At the ML-DFT-r2SCAN level, NaAlS2 [#122] shows a mean κ_lat at room temperature with no phonon–isotope scattering (r2SCAN phonon BTE) of 2.58 W/(m K).
According to ML-r²SCAN+rVV10, Cu2HgSiTeS3 [Cm] (at 300 K) has a κ_lat without phonon-isotope scattering of 1.04 W/(m K).
At the ML-r²SCAN+rVV10 level, CsHoSiS4 [#19] (temperature: 300) shows a mean κ_lat at room temperature with no phonon–isotope scattering (r2SCAN phonon BTE) of 1.00 W/(m K).
At the ML-r²SCAN+rVV10 level, Tl5Au3Cl8F12 [#15] (temperature: 300 K) shows a κ_lat without phonon-isotope scattering of 0.42 W/(m K).